A fitted model's guesses for known or invented materials

Sc3Ag2Sn4 (C2/m)
functional: ML-r2SCAN
G-modulus: 29 GPa